* Mg3Pb2O5(OH)4 (space group P63cm): ML-r²SCAN+rVV10 energy separation between the two highest valence bands 0.000 eV
* KMnLaBr$_6$ (space group P$\bar{3}$1c): ML-r²SCAN+rVV10 energy separation between the two highest valence bands 0.000 eV
* BaHo$_2$CaO$_5$ (space group Pnma): ML-r2SCAN energy separation between the two highest valence bands 0.000 eV
* K$_4$Rb$_3$Na$_3$Ag$_2$Bi$_4$ (space group R$\bar{3}$m): ML-r²SCAN+rVV10 energy separation between the two highest valence bands 0.003 eV
* Tl$_2$YGaCl$_6$ (space group R$\bar{3}$): ML-r²SCAN+rVV10 energy separation between the two highest valence bands 0.964 eV
* KTb(CO$_3$)$_2$ (space group C2/c): ML-r2SCAN energy separation between the two highest valence bands 0.093 eV
* C$_{16}$H$_{13}$ClN$_2$O$_3$ (space group Cc): ML-r²SCAN+rVV10 energy separation between the two highest valence bands 0.002 eV
* Y$_4$V$_2$O$_{11}$ (space group Cm): ML-r2SCAN energy separation between the two highest valence bands 0.073 eV
* B7O6N3 (space group Cm): ML-r2SCAN energy separation between the two highest valence bands 0.463 eV
* BeCdS$_2$ (space group P$\bar{4}$m2): ML-r2SCAN energy separation between the two highest valence bands 0.010 eV
* C$_7$H$_5$I$_2$NTe (space group P2$_1$/c): ML-r²SCAN+rVV10 energy separation between the two highest valence bands 0.001 eV
* KAgHfS3 (space group P21/m): ML-r2SCAN energy separation between the two highest valence bands 0.411 eV
* Ca$_4$NH$_5$ (space group P$\bar{3}$m1): ML-r²SCAN+rVV10 energy separation between the two highest valence bands 0.030 eV
* KRb2Sc3F12 (space group R-3m): ML-r2SCAN energy separation between the two highest valence bands 0.004 eV
* Sc3InS6 (space group Cmc21): ML-r²SCAN+rVV10 energy separation between the two highest valence bands 0.089 eV
* C$_{18}$H$_{13}$ClN$_2$O$_2$ (space group P$\bar{1}$): ML-r2SCAN energy separation between the two highest valence bands 0.047 eV